Calculated results with some random noise added

formula & symmetry & system & theory & remark & result \\
\hline
HfZrO4 & Pc & F on O's site next to W on Hf's site, an ordered alloy & approximate HSE06 & - & (2+/+) thermodynamic transition level above the valence band edge 3.03 eV \\
zinc-blende gallium(III) arsenide & F$\bar{4}$3m, #216 & complex formed by substitutional B on the Ga site and a Ga vacancy defect (BGa–VGa) & approximate HSE06 & B_Ga–v_Ga can rearrange into a lower defect & (2-/3-) thermodynamic transition level below the conduction band edge 0.54 eV \\
w-aluminum nitride & - & complex formed by substitutional Ge on the Al site and an interstitial H atom ($\mathrm{Ge_{Al}}$–$\mathrm{H_{i}}$) & approximate HSE06 & - & E$_{bind}$ (($\mathrm{Ge_{Al}}$-$\mathrm{H_{i}}$)$^{2-}$ from $\mathrm{Ge_{Al}}^{-}$ + $\mathrm{H_{i}}^{-}$, energy released on pairing) -0.16 eV \\
monoclinic ZrO2 & P21/c & Ge on Zr's site next to a vacancy of O & approximate HSE06 & - & (-/2-) thermodynamic transition level above the valence band edge 4.96 eV \\